{"formula": "TmCuSn", "sg": "P63/mmc, hexagonal", "xc": "ML-r²SCAN", "interband ε2 at 5 eV": 10}
{"formula": "HfNiRhPt", "sg": "Pmmm, orthorhombic", "xc": "ML-r²SCAN", "interband ε2 at 5 eV": 10}